Machine-learning estimates, not calculations

diamond-cubic Si, In interstitial migration, charge state 0 by ML-HSE06 => migration barrier 1.25 eV
baddeleyite-type HfO2, Si incorporated on the Hf sublattice next to Si incorporated on the O sublattice (SiHf–SiO) by ML-estimated HSE06 (remark: shallow levels aren't counted) => E_CBM - E(0/−2) 2.11 eV
YOF in R-3m, W migration by the vacancy mechanism, rhombohedral, on Y's site, paired with a vacancy of Y, charge -2 by ML-r²SCAN => migration barrier 3.46 eV
monoclinic ZrO2, Si incorporated on the Zr sublattice next to Ni at an interstitial site (Si_Zr–Ni_i) by ML-predicted HSE06 => binding energy for Fermi energy at the conduction band edge (positive if bound) 1.02 eV
diamond (C), substitutional P dopant next to a substitutional Sb dopant (PC–SbC) by ML-HSE06 => binding energy for Fermi energy at mid-gap (positive if bound) -3.35 eV
4H-SiC in P63mc, Ag incorporated on the Si sublattice next to Cu at an interstitial site (Ag_Si–Cu_i) by ML-HSE06 (remark: shallow levels aren't counted) => E(+1/0) - E_VBM 0.44 eV
hexagonal La2O3, Ca incorporated on the La sublattice next to Ge incorporated on the La sublattice (CaLa–GeLa) by ML-predicted HSE06 => binding energy for (Ca_La-Ge_La)[0] formed from Ca_La[−1] + Ge_La[+1] (positive if bound) 0.3 eV
rutile TiO2, vacancy-assisted diffusion of substitutional Te on O sites, charge state 0 by estimated r²SCAN => migration barrier 2.5 eV
rhombohedral LaAlO3 in R-3c, C on La's site next to Cd on La's site by ML-HSE06 (remark: shallow levels aren't counted) => E(+4/+3) - E_VBM 0.14 eV
beta-Si3N4 in P63/m, Sn incorporated on the Si sublattice next to Sn incorporated on the Si sublattice (SnSi–SnSi) by ML-estimated HSE06 => binding energy for (Sn_Si-Sn_Si)[0] formed from Sn_Si[0] + Sn_Si[0] (positive if bound) -0.18 eV
α-Al2O3 in R-3c, Cr at an interstitial site next to N at an interstitial site (Cr_i–N_i) by ML-estimated HSE06 (remark: shallow levels aren't counted) => E(+4/+3) - E_VBM 0.69 eV
c-BAs, As on the B site next to Zr incorporated on the B sublattice (AsB–ZrB) by ML-estimated HSE06 (remark: shallow levels aren't counted) => E(+1/0) - E_VBM 1.81 eV
zinc-blende AlAs in F-43m, Cu incorporated on the Al sublattice next to Te incorporated on the As sublattice (CuAl–TeAs) by ML-predicted HSE06 => binding energy for neutral pair from neutral constituents (positive if bound) 2.44 eV
fluorite-type CaF2, Ge interstitial migration, charge state 0 by estimated HSE06 => migration barrier 0.87 eV
h-BN in P63/mmc, C on N's site next to interstitial Li by estimated HSE06 => binding energy for neutral pair from neutral constituents (positive if bound) 4.42 eV
periclase (MgO), Na incorporated on the Mg sublattice next to Sb incorporated on the Mg sublattice (NaMg–SbMg) by estimated HSE06 (remark: shallow levels aren't counted) => E(+1/0) - E_VBM 3.34 eV
InGaZnO4 in P2/m, Hf on Zn's site next to Si on Ga's site, an ordered alloy by ML-HSE06 => binding energy for (Hf_Zn-Si_Ga)[+3] formed from Hf_Zn[+2] + Si_Ga[+1] (positive if bound) -0.4 eV
bixbyite In2O3, Fe interstitial migration, charge state +1 by ML-estimated r²SCAN => migration barrier 0.56 eV
wurtzite GaN in P63mc, In incorporated on the Ga sublattice next to Cu at an interstitial site (In_Ga–Cu_i) by surrogate HSE06 => binding energy for (In_Ga-Cu_i)[+2] formed from In_Ga[0] + Cu_i[+2] (positive if bound) 0.04 eV
α-quartz SiO2 in P3221, Li incorporated on the Si sublattice next to Cu at an interstitial site (Li_Si–Cu_i) by ML-HSE06 => binding energy for (Li_Si-Cu_i)[−1] formed from Li_Si[−2] + Cu_i[+1] (positive if bound) 3.93 eV
beta-Ga2O3 in C2/m, Hf on Ga's site next to Si on Ga's site by ML-estimated HSE06 => binding energy for (Hf_Ga-Si_Ga)[+2] formed from Hf_Ga[+1] + Si_Ga[+1] (positive if bound) -0.28 eV
zircon-type HfSiO4, La incorporated on the Hf sublattice next to K at an interstitial site (La_Hf–K_i) by ML-estimated HSE06 (remark: shallow levels aren't counted) => E(+1/0) - E_VBM 0.28 eV
cuprite Cu2O, Pd interstitial migration, charge state +1 by ML-predicted r²SCAN => migration barrier 0.52 eV
wurtzite ZnO in P63mc, Na on Zn's site next to Zr on Zn's site by ML-predicted HSE06 => binding energy for (Na_Zn-Zr_Zn)[+1] formed from Na_Zn[−1] + Zr_Zn[+2] (positive if bound) 1.06 eV
rutile SnO2 in P42/mnm, N on O's site next to interstitial Li by ML-HSE06 => binding energy for (N_O-Li_i)[+1] formed from N_O[0] + Li_i[+1] (positive if bound) 0.01 eV
zinc-blende InP in F-43m, B incorporated on the In sublattice next to K incorporated on the In sublattice (BIn–KIn) by ML-HSE06 (remark: shallow levels aren't counted) => E(0/−1) - E_VBM 0.45 eV
alpha-quartz GeO2, Fe incorporated on the Ge sublattice next to Li incorporated on the Ge sublattice (FeGe–LiGe) by ML-predicted HSE06 (remark: shallow levels aren't counted) => E(0/−1) - E_VBM 1.91 eV
AlN in P63mc, Se migration by the vacancy mechanism, wurtzite, on N's site, paired with a vacancy of N, charge +2 by ML-r²SCAN => migration barrier 4.83 eV
2H-MoS2 in P63/mmc, P incorporated on the S sublattice next to Sr incorporated on the Mo sublattice (PS–SrMo) by ML-estimated HSE06 => binding energy for neutral pair from neutral constituents (positive if bound) 1.14 eV
CuAu-I ordered InGaAs2 in P-4m2, indium divacancy (VIn–VIn), an ordered alloy by ML-estimated HSE06 => binding energy for (Vac_In-Vac_In)[−1] formed from Vac_In[−1] + Vac_In[0] (positive if bound) 1.06 eV
zinc-blende SiGe, Co incorporated on the Ge sublattice next to F incorporated on the Ge sublattice (CoGe–FGe), an ordered alloy by ML-HSE06 => binding energy for Fermi energy at mid-gap (positive if bound) 0.72 eV
zinc-blende GaAs in F-43m, Ni incorporated on the Ga sublattice next to O incorporated on the As sublattice (NiGa–OAs) by surrogate HSE06 (remark: shallow levels aren't counted) => E_CBM - E(0/−2) 0.09 eV